{"compound": "orthorhombic ordered Cs₀.₆Na₀.₄Cl", "space_group": "#71", "method": "ML-r2SCAN + SOC", "conduction-band spin splitting Δc [meV]": 0.0}